Hf-terminated SrHfO3(101) (orthorhombic perovskite type) covered by Sr(111); ML-r²SCAN+rVV10 (remark: this method failed a lab check); work of separation (WoS): 1.29 J m⁻²
TiRu on Si(110); ML-r²SCAN with HSE06 band edges (remark: this method failed a lab check); φ_Bn: 0.43 eV
CoBi5O10 in No. 1; ML-HSE; ε_∞: 6.58
CaNiSiN in Fd-3m; ML-r²SCAN; incompressibility: 135 GPa
MoS2 in No. 194, point defect Ge_Mo; an ML model of the study of a defect (r²SCAN+rVV10, against HSE06's band edges) (remark: further charges may be stable); defect formation enthalpy at mid-gap E_F under the growth conditions most favourable to the defect: 2.77 eV
AsOF in No. 9; ML-r²SCAN and r²SCAN+rVV10; ε_∞: 2.87
a-TiO1.71N0.19/InP stack; ML-r²SCAN with hybrid band edges (remark: a learned potential made the glass; this method failed a lab check); CBO (insulator − the semiconductor): 1.04 eV
NiGa in No. 36, single Ga ↔ Ni site swap, charge: 0; ML-r²SCAN; swap energy ΔE_swap for two nearby atoms: 1.63 eV
NpMoO4(OH)2 in No. 2; ML-r²SCAN (remark: without LO-TO splitting); highest optical phonon frequency at Γ: 3129 cm^-1
Au(001) on Mg-ended KMgF3(001) (cubic perovskite structure); ML-r²SCAN+rVV10 (remark: this method failed a lab check); work of separation (WoS): 0.50 J m⁻²
a-(Ta2O5)0.513(Al2O3)0.197(HfO2)0.291; ML-r²SCAN+rVV10 (remark: a learned potential made the glass); formation energy: -3.17 eV per atom
MgAs in P1; ML-r²SCAN; static ε_r: 15.5
Li4DyAl8 (105) surface in No. 139; ML-LDA; electron work function: 3.88 eV
CsCaBi (100) surface in No. 62; ML-r²SCAN; VBM depth below vacuum: 2.23 eV
Nb13V8Sb9 in No. 47; ML-r²SCAN; G-modulus: 80 GPa
BaIrSbO6 in P312; ML-r²SCAN (remark: without LO-TO splitting); highest optical phonon frequency at Γ: 675 cm^-1
β-Al1.25In0.5Ga0.25O3/β-Al0.75In0.5Ga0.75O3 heterojunction, (−201) orientation, at the in-plane lattice constant of β-In0.25Ga1.75O3; an ML model of a dielectric-dependent hybrid + spin-orbit coupling (remark: this method failed a lab check); VBO (first layer − the second layer): -0.20 eV
TaNi2(001) (I4/mmm) on top of HfPdSn(100) (F-43m); ML-r²SCAN+rVV10 (remark: this method failed a lab check); work of interfacial separation: 3.40 J m⁻²
TaN-terminated TaN(11−21) (ε-TaN structure) covered by Pt(111); ML-r²SCAN+rVV10 (remark: this method failed a lab check); work of separation (WoS): 3.92 J m⁻²
CsLaF4 in No. 62; ML-DD-RSH-CAM with spin-orbit coupling; estimated electronic band gap: 11.26 eV
double-layer AgAlP2Se6; ML-r²SCAN+rVV10 (remark: this method failed a lab check); interlayer separation energy: 0.257 J m⁻²
InAlP (In fraction 0.1875)/GaAsP (P fraction 0.4375) heterojunction, (001) orientation, at the in-plane lattice constant of GaAs; ML-HSE06 + spin-orbit coupling (remark: this method failed a lab check); CBO (second layer − the first layer): 0.38 eV
amorphous Si70Al30 oxynitride with 25% N; ML-r²SCAN (remark: a learned potential made the glass); ε_s: 6.13
AgMg2InSe4 in No. 8, point defect H_i; ML-HSE (remark: further charges may be stable); charge-state transition level (+1/0) referenced to the VBM: 1.10 eV
SrMo3Se3 (11-20) surface in No. 176; ML-r²SCAN+rVV10; surface energy per unit area: 0.58 J m⁻²
HgCdSe (Hg fraction 0.6875)/InAlSb (In fraction 0.6875) heterojunction, (001) orientation, at the in-plane lattice constant of AlSb; ML-HSE06 + spin-orbit coupling (remark: this method failed a lab check); CBO (second layer − the first layer): 1.37 eV
La3MgBi5 (10-12) surface in No. 193; ML-GGA-PBEsol; electron work function: 3.75 eV
BaCaSe2 in No. 62; ML-r²SCAN+rVV10; effective mass of electrons: 0.52 m0
SiO2/HfO2 (amorphous, oxide dipole layer with Mo/Ra = 50/50); ML-r²SCAN (remark: a learned potential made the glass; this method failed a lab check; the HfO2 is largely crystalline); threshold-voltage change (ΔV_TH): -0.851 V
La3SbSe2 in No. 164, neutral point defect V_Se, Se-rich; ML-r²SCAN+rVV10; E_form: 5.10 eV
Y3CuCSe7 in No. 173, Cu diffusing interstitially, ion charge: 1, path: the easiest; ML-r²SCAN+rVV10 on a learned potential's paths; migration barrier: 0.20 eV
Y6Al2N in Fm-3m; ML-HSE; estimated electronic band gap: 0.00 eV